ML-DFT-r2SCAN predicts that Ca6V2TeRh2C9 (P-4m2, tetragonal) has an E_coh of 5.6 eV per atom.
ML-DFT-r2SCAN gives LiCaO2 (C2/m) a F_vib(100 K) of 62 meV atom⁻¹.
ML-r2SCAN+rVV10 gives TeS2 (P1, triclinic) a universal anisotropy factor AU of 5.
ML-DFT-r2SCAN gives CoPd5Mo6 (Immm, orthorhombic) an E_coh of 4.9 eV per atom.
ML-DFT-r2SCAN gives VWNiAl (Pmmm, orthorhombic) a transverse wave speed cT of 3.1 km s⁻¹.
ML-r2SCAN+U gives Ca2NiF5 (C2/c, monoclinic) a hole density-of-states effective mass of 17 m₀.
ML-r2SCAN+rVV10 gives ordered Cr2IrS3Br1.5Cl1.5 (Cm, monoclinic) a V/N of 21 Å3/atom.
ML-DFT-r2SCAN gives NaAgS (Pnma) a minimum lattice thermal conductivity of 0.49 W m⁻¹ K⁻¹.
ML-r2SCAN+SOC gives AcFAt2 (R3m, rhombohedral) a spin-splitting parameter α of the valence band of 0.128 eV Å.
ML-DFT-r2SCAN gives Ta2Pd9Ga (P4/mmm) a lowest plasma frequency ωp of 1.8 eV.
ML-DD-RSH-CAM predicts that a magnesium dopant on an indium site in ordered In0.5Al0.5Sb (P-4m2, tetragonal) (remark: further charges may be stable) has an acceptor level (0/1−) below Ec of 1.2 eV.
ML-r2SCAN+rVV10 gives ThRhPd2 (P4/mmm, tetragonal) a universal anisotropy factor AU of 0.20.
ML-DFT-r2SCAN gives LaRuGeB2 (I4mm, tetragonal) a single-crystal elastic constant C11 of 245 GPa.
ML-DFT-r2SCAN gives CdBeO2 (Pna21) an energy separation ΔE to the next valence band of 0.01 eV.
ML-DFT-r2SCAN gives the (110) surface of Ac3Ni4Si4 (I-43m, cubic) an isotropic surface stress f (tensile positive) of 1.3 N/m.
ML-DFT-r2SCAN gives BaMg2O3 (Immm, orthorhombic) a polaron binding energy for holes of 239 meV.
ML-DFT-r2SCAN predicts that SrIr2Ga9 (P6/mmm) has an avg. Im ε_inter for λ from 800 to 2500 nm of 16.
ML-r2SCAN and r2SCAN+rVV10 gives Cs3As2Cl9 (P-3m1, trigonal) a lattice contribution to the static dielectric constant of 7.
ML-r2SCAN+rVV10 gives Al2SnTe7IrPt (P3m1, trigonal) a maximum plasma energy ħω_p of 2.2 eV.
ML-r2SCAN with HSE06 band edges predicts that Pb/diamond(111) (remark: this method failed a lab check) has a Schottky barrier Φp of 1.3 eV.
ML-r2SCAN+rVV10 and r2SCAN gives Cd2In2Te5 (P6_3mc, hexagonal) an average LO phonon energy of 17 meV.
ML-DFT-r2SCAN predicts that Bi2MgZrO6 (R3, rhombohedral) has a highest piezoelectric d constant for shear deformation of 229 pC/N.
ML-r2SCAN+rVV10 gives MnHf4Se8 (F-43m) a magnitude of the spin polarisation P at the Fermi energy of 10 %.
ML-DFT-r2SCAN predicts that SrMgAuZn2 (I4mm) has a density of states at the Fermi energy of 0.52 per eV per atom.